Approximate values: calculated results with some random noise added.

As for migration of the Ca interstitial in zinc-blende aluminium arsenide (No. 216, q = +2), the migration energy (E_m) for three-dimensional transport with approximate r2SCAN comes out at about 1.8 eV.
Applied to a Ca-for-Zr substitution next to a Ge-for-Zr substitution (Ca(Zr)–Ge(Zr)) in m-zirconium oxide, approximate HSE06 gives the metastable transition level ε(2-/3-) measured from the VBM as 4.03 eV.
Question: For AlAs0.1875Sb0.8125/Al0.375Ga0.625Sb on In0.125Ga0.875Sb(001), what is the CBO (Al0.375Ga0.625Sb − AlAs0.1875Sb0.8125) in approximate HSE06 + spin-orbit coupling? Answer: 0.04 eV.
Approximate r2SCAN puts the segregation energy at the most favourable site for K in the Ni matrix (T = 750 K) at -2.32 eV.
Here the E_b(sol–vac) (attraction positive) for Ru-vacancy-assisted migration of Ru-site Cr in hcp ruthenium metal (No. 194) is given by approximate r2SCAN as about -0.01 eV.
Using approximate r2SCAN, we find that the lowest energy found relative to the nearest-neighbour configuration for defects 3.84 Å apart in charge state -4 for C on O's site next to Sr on Hf's site in monoclinic HfO2 (P21/c) is about -1.00 eV.
Estimated E_seg (from bulk Si) for Ga in place of Ge or Si at the interface of Si0.75Ge0.25 on Si(110) (1.19×10¹⁴ per cm²) (remark: the alloy is an ordered stand-in) (approximate HSE06): -0.2 eV.
Density functional theory with approximate HSE06 puts the binding energy of the complex for neutral pair from neutral constituents (positive if bound) for a La-for-Hf substitution next to a N-for-O substitution (La(Hf)–N(O)) in zircon-type hafnium orthosilicate at about 1.63 eV.
The approximate HSE06 prediction for the binding energy of the complex for neutral pair from neutral constituents (positive if bound) of substitutional Al next to substitutional Al (Al(Ge)–Al(Ge)) in diamond-cubic germanium (No. 227) (remark: Al_Ge–Al_Ge(0) may not be converged) is about -0.33 eV.
Evaluating the transition level ε(3+/2+) measured down from the CBM for N on O's site next to N on O's site in α-quartz SiO2 (P3221) (remark: the host may rearrange around N_O–N_O(+3); N_O–N_O(+3) may not be converged; the host may rearrange around N_O–N_O(+2)) with approximate HSE06 gives 7.0 eV.
Density functional theory with approximate r2SCAN puts the lowest energy found relative to the nearest-neighbour configuration for defects 4.28 Å apart in charge state +3 for a Nb-for-Hf substitution next to a vacancy on the O sublattice (Nb(Hf)–V(O)) in monoclinic hafnium dioxide at about -0.12 eV.
